Estimates, from a fitted model

compound | ML-estimated highest zone-centre phonon frequency [cm-1]
As3Cs2 is 280
Mn3PdC0.0356N0.8544 (Pm-3m, No. 221) is 570
PdTe2Cl is 240
Ca3Yb2Mn6As8 is 260
HgSb is 150
La2CoIr0.17Ti0.83O6 is 720
La2CN2O2 is 2000
SiSnTe4 is 380
Hf0.3Ta0.7B is 690
Al9As2ClO18 is 980
RbNaBr2 is 140
NaGaS2 is 390
Cu3Nb0.95V0.05S4 is 440
B3Zn2O7 is 1100
KP(SiO3)2 is 1200
NiTe1.5O0.5 is 400
SrSi1.95Ge0.05 is 440
Eu2FeH6 is 1600
Ce0.58Eu0.42O1.925 is 520
Cs2Ga2Cl6 is 340
CuN is 880
Si0.2Ge0.8O2 is 1000
Eu2(SeO4)3 is 940
Bi2PtC2 is 1100
Sn0.94Co0.06O2 is 790
Dy1.8Sc1.2RhC4 is 920
KH2GeAlO5 is 2200
CsBr0.62Cl0.38 is 110
V2ZnCoPbO9 is 890
KAlS2 is 500
Na3YSnO5 is 590
Ge2H2O3 is 2100